BaZnAsH (P3m1) was studied in ML-r2SCAN shifted to the HSE06 gap, where its real part of the refractive index for E ∥ c at 589 nm equals 3.1.
Within ML-r2SCAN shifted to the HSE06 gap, Nd6PuCoO14 (C2/c) is found to have a real part of the refractive index for E ∥ c at 589 nm of 2.3.